tetragonal LaGa₄Al in I4/mcm was studied in ML-r²SCAN, where its transverse sound speed equals 2.35 km/s. Within ML-r²SCAN, Ru2Ni3Pt2 in C2/m is found to have a transverse sound speed of 2.82 km/s. Within ML-r²SCAN, monoclinic La₄SnGa in C2/m is found to have a transverse sound speed of 1.81 km/s. rhombohedral SnV₃Si₇ in R-3c was studied in ML-r²SCAN, where its transverse sound speed equals 4.80 km/s. Within ML-r²SCAN, trigonal Y₂PdAl₆ in P-3m1 is found to have a transverse sound speed of 3.16 km/s. triclinic Ba₂Co₂Ge₂O in P-1 was studied in ML-r²SCAN, where its transverse sound speed equals 2.14 km/s. Within ML-r²SCAN, tetragonal CaPt₄Si₂ in P4₂/mnm is found to have a transverse sound speed of 2.14 km/s. Within ML-r²SCAN, rhombohedral Ca₄Mg₃Sc₆BIr₂Ru in R3 is found to have a transverse sound speed of 2.33 km/s. tetragonal VRu₄Au₄ in I4/mmm was studied in ML-r²SCAN, where its transverse sound speed equals 2.16 km/s. Within ML-r²SCAN, trigonal Ca₂RhN₂ in P-3m1 is found to have a transverse sound speed of 3.01 km/s. Within ML-r²SCAN, orthorhombic Ti₄Ir₃Pd in Pmma is found to have a transverse sound speed of 2.42 km/s. Within ML-r²SCAN, tetragonal MoFe₂Pt₃ in P4/mmm is found to have a transverse sound speed of 2.78 km/s. Within ML-r²SCAN, tetragonal Cs₂Cu₄BiAs₃ in P-4m2 is found to have a transverse sound speed of 1.66 km/s. Within ML-r²SCAN+U, orthorhombic Re₃Si₄Mo₂O₁₈ in Immm is found to have a transverse sound speed of 4.27 km/s. Within ML-r²SCAN, orthorhombic Rh₃Cu₄ in Immm is found to have a transverse sound speed of 2.67 km/s. Within ML-r²SCAN, rhombohedral Y₆Zn₇ in R-3m is found to have a transverse sound speed of 2.52 km/s. tetragonal MgFe₅Zn₄ in P4/mmm was studied in ML-r²SCAN, where its transverse sound speed equals 2.59 km/s. Within ML-r²SCAN+U, cubic Hg₄MnFe₃O₁₂ in Im-3m is found to have a transverse sound speed of 2.75 km/s. tetragonal Be₃₀V₃In₂Te₅ in I4/mmm was studied in ML-r²SCAN, where its transverse sound speed equals 3.86 km/s. monoclinic Ca₂Au₂P₃ in C2/m was studied in ML-r²SCAN, where its transverse sound speed equals 2.31 km/s. Mo4RhGe in P4/mcc was studied in ML-r²SCAN, where its transverse sound speed equals 3.30 km/s. tetragonal LaRhSn₅ in P4/mmm was studied in ML-r²SCAN, where its transverse sound speed equals 1.94 km/s. Within ML-r²SCAN+rVV10, monoclinic La₄SnTeS₂ in P2/m is found to have a transverse sound speed of 2.44 km/s. Within ML-r²SCAN+U, triclinic AgIn(BTe₃)₂ in P-1 is found to have a transverse sound speed of 1.48 km/s.